compound & symmetry & method & ionization potential [eV] \\
\hline
trigonal WHf$_3$N$_6$ (11$\bar{2}$0) & P$\bar{3}$1c, No. 163 & ML-DFT-r2SCAN & 4.81 \\
monoclinic yttrium orthotantalate (010) & C2/c, No. 15 & ML-DFT-r2SCAN & 7.88 \\